1. (201̄)-oriented monoclinic Gd₂MgO₆Pt surface in P2₁/c: ML-DFT-r2SCAN ionization energy 4.89 eV
2. (001)-oriented monoclinic AgClF₄ surface in C2: ML-DFT-r2SCAN ionization energy 7.60 eV
3. (111̄)-oriented monoclinic Co₂Mn₄O₁₂Sn₂Zr surface in C2/c: ML-r²SCAN+U ionization energy 4.75 eV
4. (112̄0)-oriented rhombohedral ordered In₀.₅Al₁.₅GeSb₀.₅As₁.₅ surface in R3m: ML-DFT-r2SCAN ionization energy 5.04 eV
5. (100)-oriented orthorhombic GdO₃Te surface in Pnma: ML-r²SCAN+rVV10 ionization energy 4.83 eV
6. C20H13IO2S in Pma2, (110) surface: ML-r²SCAN+rVV10 ionization energy 5.24 eV
7. (100)-oriented orthorhombic BaO₄Sn surface in Pnma: ML-DFT-r2SCAN ionization energy 4.67 eV
8. (201̄)-oriented monoclinic Bi₂Cs₃La₅O₁₄ surface in C2/m: ML-DFT-r2SCAN ionization energy 4.21 eV